crystal & space group & functional & remark & result \\
\hline
Sr3Mn7MoO13 & Pbcn, No. 60 & ML-r²SCAN+U & - & B_0 116 GPa \\
amorphous Se-Cu-S (37 at.% Cu and 21 at.% S, balance Se) & - & ML-r²SCAN+rVV10 & a learned potential made the glass & density 4.87 g cm⁻³ \\